Estimates, from a fitted model

# ML-estimated resistivity [μΩ cm]; ML-estimated maximum zone-centre phonon frequency [cm⁻¹]; ML-estimated enthalpy of formation ΔH_f [eV atom⁻¹]; ML-estimated melting point [K]
GdIr9Si4 = 142 426 -0.66 2094
As4EuNi2 = 212 273 -0.60 1251
GdCr2Ge2 = 146 281 -0.50 1597
AsRe = 104 272 -0.10 1793
CRu2Si2Tb = 92 714 -0.62 1898
Ag2Ga = 11.0 179 -0.05 790
Ti4Ag2O (Fd-3m) = 169 456 -0.9 1652
CoDyGa4 = 29.4 270 -0.50 1253
Li0.75Hf0.25Pd2Sn = 34.0 333 -0.69 1436
Ba2Bi2Ni3 = 178 216 -0.47 1162
CuW = 15.1 234 0.17 1829
Al8Ir2S = 116 449 -0.67 1628
MoSi (P213, #198) = 74 453 -0.42 2210
Ta0.47Mo0.53 = 6.8 232 -0.19 2889
Ge5La3 = 133 214 -0.8 1533
Al13Ir7 = 20.8 397 -0.8 1893
B4GdV (Pbam, #55) = 68 867 -0.73 2416
Ge3Sc = 26.6 257 -0.48 1176
Nd16Sn7Zr6 = 161 176 -0.58 1587
AlBa3Li (P63/mmc, #194) = 114 248 -0.14 783
gadolinium diboride = 61 640 -0.66 2340
Cd3CuN = 62 414 0.09 899
BiNiAsO = 88 526 -0.62 1035
IrTe5 = 111 196 -0.17 1086